Q: What does ML-HSE06 hybrid DFT give for Si₀.₄₈Ta₀.₃₂Sr₀.₂O₁.₉₆ glass (remark: a learned potential made the glass)?
A: The estimated gap with tail states is 5.1 eV.